Estimates, from a fitted model

Columns: ML-estimated elastic modulus [GPa]; ML-estimated Vickers hardness H_V [gigapascals]; ML-estimated mean atomic volume [Å³/atom]; ML-estimated Debye temperature θ_D [K]
CuPd3: 139 1.4 14.07 289
Ga2MoPHO7: 87 6.3 12.19 387
NaN2.95P0.05: 27.8 0.9 14.65 324
Nb0.87Co2.13: 257 13 12.62 436
YK5S2O8 (P2_12_12_1, orthorhombic): 45.7 2.1 17.16 324
Ti0.75H0.25N0.98: 369 20 9.34 794
Sc0.7In0.3O5.7: 35.8 2.6 15.46 311
HfNb4CN4: 426 16 10.85 543
Ti2B: 283 15 12.79 670
Fe0.4Ru0.6: 359 4.0 12.96 489
Bi1.7Sb0.3Te3: 49.0 0.8 33.4 161
Pd0.9Co0.1: 163 1.4 14.42 291
TmCo0.25Zn0.75W2O8: 141 7.3 11.89 361
Al0.6Pt3.4: 210 2.7 14.78 250
Ti0.06V0.94C: 445 32 9.39 919
Ni4Sb9.81Sn2.19: 105 4.2 22.7 237
Tb2CoSi2: 163 8 19.04 377
Al0.8Co6.32W0.176V0.704: 225 4.1 11.47 453
ordered ScI1.5Br1.5C: 25.3 1.8 29.8 152
Tm2Ge2S7: 65 3.2 22.8 267
Rb0.65Sr0.35Cu2P2: 77 3.3 18.78 267
MnZrMg2: 92 3.1 19.64 345
CdZnP3O2N5: 164 10 11.80 531
Ti0.36Ta0.43Mn0.0084V0.2016C: 498 34 10.50 675
Ni0.43Cu0.57: 172 3.0 11.37 389
TiHf4CI4: 69 3.4 24.3 189
Ir4Pb5 (Fmmm, orthorhombic): 104 3.1 21.0 167
Ge0.5Fe3.5N0.95: 197 7.0 10.79 409
Ni5SiGe2 (I4/mcm, tetragonal): 176 6.3 11.91 384
Dy2NiGe2: 142 5.5 19.56 321
Y0.02Mg2.98Sb2: 40.2 0.61 26.3 226
Mn2Ga3Mo4C3: 235 4.6 12.58 430